| Crystal | Symmetry | Method | Maximum integrated spin magnetization within an atomic sphere [μ_B] |
|---|---|---|---|
| MnInO4B | No. 187 | ML-r2SCAN+U | 4.19 |